These calculated values have been blurred a little, so none is exact.

Within approximate r2SCAN, the E<sub>bind</sub> for (C<sub>Al</sub>-Ge<sub>Al</sub>)<sup>+2</sup> formed from C<sub>Al</sub><sup>+1</sup> + Ge<sub>Al</sub><sup>+1</sup> (energy released on pairing) for a pair made of a substitutional Ge impurity at the Al site and a substitutional C impurity at the Al site in corundum (Al<sub>2</sub>O<sub>3</sub>) comes to about 0.42 eV.
The approximate r2SCAN data give the E<sub>bind</sub> for (N<sub>O</sub>-Zn<sub>Ga</sub>)<sup>+3</sup> formed from N<sub>O</sub><sup>+4</sup> + Zn<sub>Ga</sub><sup>-1</sup> (energy released on pairing) for a pair made of antisite Zn on the Ga sublattice and a substitutional N impurity at the O site in InGaZnO<sub>4</sub> (indium gallium zinc oxide) (P2/m, #10, ordered alloy phase) (remark: N_O–Zn_Ga(+3) may not be converged; N_O(+4) may not be converged) as 1.38 eV.
For a pair made of a Ga monovacancy and a substitutional Zn impurity at the Ga site in zinc-blende GaSb, we find the approximate HSE06 E<sub>bind</sub> for Fermi level in the middle of the gap (energy released on pairing) to be -0.7 eV.
For the E<sub>bind</sub> for (P<sub>Si</sub>-H<sub>i</sub>)<sup>-4</sup> formed from P<sub>Si</sub><sup>-3</sup> + H<sub>i</sub><sup>-1</sup> (energy released on pairing) for a pair made of H at an interstitial site and a substitutional P impurity at the Si site in beta-Si<sub>3</sub>N<sub>4</sub> (P6<sub>3</sub>/m, #176) (remark: some electrons of P_Si–H_i(-4) may be the host's own; P_Si–H_i(-4) may not be converged; some electrons of P_Si(-3) may be the host's own), the approximate HSE06 value is 0.2 eV.
For interstitial O next to interstitial O in beta-Si3N4 (P63/m) (remark: O_i–O_i can rearrange into a lower defect), approximate HSE06 gives the E<sub>bind</sub> for (O<sub>i</sub>-O<sub>i</sub>)<sup>-1</sup> formed from O<sub>i</sub><sup>-1</sup> + O<sub>i</sub><sup>0</sup> (energy released on pairing) as about 2.0 eV.
This section concerns a pair made of a substitutional Sn impurity at the Ga site and a substitutional Si impurity at the Ga site in cubic GaAs, whose E<sub>bind</sub> for (Si<sub>Ga</sub>-Sn<sub>Ga</sub>)<sup>+2</sup> formed from Si<sub>Ga</sub><sup>+1</sup> + Sn<sub>Ga</sub><sup>+1</sup> (energy released on pairing) in approximate r2SCAN is -0.50 eV.
Checked the approximate HSE06 E<sub>bind</sub> for Fermi level at the valence band maximum (energy released on pairing) for interstitial O next to interstitial O in 4H-SiC (P63mc) (remark: O_i–O_i(+2) can rearrange into a lower defect) and got about 1.26 eV.
The E<sub>bind</sub> for (Al<sub>Si</sub>-Al<sub>Si</sub>)<sup>-1</sup> formed from Al<sub>Si</sub><sup>-1</sup> + Al<sub>Si</sub><sup>0</sup> (energy released on pairing) that approximate r2SCAN assigns to a pair made of a substitutional Al impurity at the Si site and a substitutional Al impurity at the Si site in alpha-quartz SiO<sub>2</sub> is 0.50 eV.
